# Output of a DFT surrogate (not calculations)

With an ML model of a dielectric-dependent hybrid with spin–orbit coupling, we obtain for the lead metastannate/LaAl0.5Sc0.5O3 heterojunction, coherently strained to (001)-oriented PrScO3 (remark: this method failed a lab check) a band offset VBM(first layer) − VBM(second layer) of 0.59 eV.